Surrogate-model predictions for materials that may not exist (not calculations).

With ML-r2SCAN, we obtain for Ni<sub>2</sub>Co [Immm] a shear modulus of 105 GPa.
Calculations on amorphous Ge43S47Te10 with ML-r2SCAN+rVV10 (remark: a learned potential made the glass) yield a density of 3.74 g/cm³.
Calculations on monolayer MoS2 on TaS2 with ML-r2SCAN+rVV10 yield a unrelaxed work of separation of 0.32 J/m².
Calculations on an Ag vacancy (VAg) in LaAgO<sub>2</sub> [P2<sub>1</sub>/c] with ML-r2SCAN with HSE06 band edges (remark: further charges may be stable) yield a transition level above valence band (0/-1) of 0.39 eV.
Calculations on a-Al<sub>15.4</sub>Hf<sub>10.1</sub>Zr<sub>6.1</sub>Si<sub>4.3</sub>O<sub>64.1</sub> with ML-r2SCAN+rVV10 (remark: a learned potential made the glass) yield a density of 5.52 g/cm³.
With ML-HSE06+D3, we obtain for Na2EuSnHgS7 [P-1] a formation energy of -0.88 eV/atom.
With an ML model of the study of a defect (r2SCAN, against HSE06's band edges), we obtain for Sn on Bi's site in Lu2Hf3Bi2Te4O8 [P-1] (remark: further charges may be stable) a defect's formation energy in mid-gap, under the growth that favours it of 0.64 eV.
Calculations on AgAu<sub>4</sub>ZnAl<sub>2</sub> [R-3m] with ML-r2SCAN yield a formation energy of -0.25 eV/atom.
With ML-r2SCAN+rVV10, we obtain for the Cmcm Fe<sub>3</sub>Al<sub>2</sub>Si<sub>4</sub>(010)/F-43m DyNiSb(100) interface (remark: this method failed a lab check) a work of separation of 2.68 J/m².
Calculations on Er2Zr2O7 [Fd-3m] with ML-r2SCAN+rVV10 yield a formation energy of -3.84 eV/atom.
With ML-r2SCAN, we obtain for TlCuMnTe2 [I-4m2] a hole mass of 0.72 m_e.
With ML-r2SCAN, we obtain for Zr<sub>12</sub>Cr<sub>3</sub>Cu<sub>2</sub>Si<sub>2</sub>Ge<sub>2</sub> [R3m] a plasma frequency of 1.55 eV.
Calculations on monolayer α-In2Se3 (octahedral In down) on Os(0001) with ML-r2SCAN+rVV10 with HSE06 band edges (remark: this method failed a lab check) yield an electron barrier of -0.21 eV.
With ML-r2SCAN, we obtain for LiHfZn3Pd3 [P-31m] a bulk modulus of 120 GPa.
Calculations on O on F's site in KMgF3 [Pm-3m] (in the growth that favours it most) with ML-r2SCAN with HSE06 band edges (remark: further charges may be stable) yield a formation energy with Fermi level in mid gap of 1.56 eV.
Calculations on Pna21 LiB3O5(100) on R-3c Ga2O3(01-12) with ML-r2SCAN+rVV10 (remark: this method failed a lab check) yield a work of separation of 1.34 J/m².